Calculated results with some random noise added

## β-Si3N4, nearest-neighbor pair of an extra, interstitial oxygen atom and phosphorus replacing a silicon atom
approximate HSE06 results
remark: the host may rearrange around P_Si–O_i(-3); the host may rearrange around O_i(-2)
binding energy of the complex formed via P_Si(-1) + O_i(-2) → P_Si–O_i(-3): 0.04 eV

## 4H-SiC (P63mc), single Si vacancy as a nearest neighbour of Ti on the Si sublattice
approximate HSE06 results
remark: Ti_Si–v_Si(-4) may not be converged; Ti_Si–v_Si can rearrange into a lower defect; v_Si can rearrange into a lower defect
pair binding energy (Ti_Si(-1) + v_Si(-3) → Ti_Si–v_Si(-4)): 0.83 eV

## monoclinic HfO2, Mg occupying one Hf site next to an extra H atom between lattice sites
approximate HSE06 results
E_B (neutral): 4.68 eV

## α-Al2O3, C on Al's site next to interstitial H
approximate HSE06 results
remark: the host may rearrange around C_Al–H_i(-3); the host may rearrange around C_Al(-2)
charge-conserving binding energy for C_Al(-2) + H_i(-1) → C_Al–H_i(-3): 4.28 eV